Estimates, from a fitted model

For each compound: ML-estimated band gap [eV]; ML-estimated thermal conductivity κ [W/(m K)]
Al₂.₁Ga₀.₉Si₀.₀₀₀₃N₃ is 5.01 30
Ge₀.₀₄Sb₁.₉₆Os is 0.30 6.5
Sr₃Al₂P₄ is 1.98 2.4
RuAs₃ is 0.47 10
Y₃SrNbO₈ is 4.10 1.3
Co0.06Mg1.94SiO4 is 6.04 5.8
Ba₂GaO₆V is 2.93 2.5
Ir₀.₅₀₂₅Pd₀.₁₆₇₅Se₂ is 0.56 2.5
Tl₂BiP₁.₉₂I₀.₀₈S₇ is 1.85 0.53
TbCd4B3O10 is 3.71 2.2
LiCuPO4 [Cmcm] is 3.24 3.9
Ba₀.₉Sr₀.₁O is 4.16 1.3
C0.98B0.02 is 4.46 800
Na₃HoAs₂ is 1.11 1.9
Sb₃Ru is 0.17 4.7
Mg₀.₂₂Zn₀.₇₈O is 3.72 18
SrCa₂N₂ is 2.37 3.5
CsPbI2.1Br0.9 is 1.96 0.24
Cs₂NaEuMo₃O₁₂ is 2.77 1.7
Na2Pt(NO3)6 is 2.86 1.5
Cs₀.₂Rb₀.₈Br is 6.77 1.2
TlLa(PTe₃)₂ is 1.17 0.61
BaZrCuTe3 is 0.44 0.72
BaSr₃Sn₂ is 0.80 0.78
As(SbS₂)₂ is 1.80 0.9
Rb₃N is 1.06 1.3
B4Be4K2O11 is 7.48 4.6
LiGa(SiSe₃)₂ is 2.88 1.3
NaBi₅S₈ is 0.99 0.73
Ba₂As₀.₈₅Sb₁.₁₅S₅ is 1.90 0.70
KC₄S₀.₅Ba₀.₅O₃F₉ is 5.94 1.1
K2FeSi3Se8 is 2.06 1.0